Machine-learning estimates, not calculations

1. Pna21 ZnSiN2(100) on Pnna BiTaO4(110): ML-estimated r²SCAN+rVV10 work of separation (WoS) 1.55 J m-2
2. TaN (10-11) [P-6m2] on TiAl3 (101): ML-estimated r²SCAN+rVV10 work of separation (WoS) 3.36 J m-2
3. CoB (110) on cubic CuI (100): ML-estimated r²SCAN+rVV10 (remark: this method failed a lab check: work of separation) work of separation (WoS) 1.3 J m-2
4. Li2ZrF6 (10-10) on SrCaGe (100): ML-estimated r²SCAN+rVV10 work of separation (WoS) 0.54 J m-2
5. Mg (10-10) on Cu2CdSiSe4 (010): ML-estimated r²SCAN+rVV10 (remark: this method failed a lab check: work of separation) work of separation (WoS) 0.68 J m-2
6. hexagonal Co (0001) on BAs (111)A: ML-estimated r²SCAN+rVV10 (remark: this method failed a lab check: work of separation) work of separation (WoS) 3.13 J m-2
7. Nb2Se3 (10-1) on SiO2 (001) [P4_12_12]: ML-estimated r²SCAN+rVV10 (remark: this method failed a lab check: work of separation) work of separation (WoS) 1.3 J m-2
8. LuTaO4 (010) on Si (100): ML-estimated r²SCAN+rVV10 work of separation (WoS) 0.89 J m-2
9. P63/mmc Co(10-10) on P63/mmc Ti3Al(10-10): ML-estimated r²SCAN+rVV10 work of separation (WoS) 4.68 J m-2
10. Pm-3m YMg(110) on P4/mmm CuAu(101): ML-estimated r²SCAN+rVV10 work of separation (WoS) 2.84 J m-2
11. Os (0001) on WC (11-20): ML-estimated r²SCAN+rVV10 work of separation (WoS) 5.1 J m-2
12. ε-GaSe (0001) on Cs2SnCl6 (111): ML-estimated r²SCAN+rVV10 work of separation (WoS) 0.24 J m-2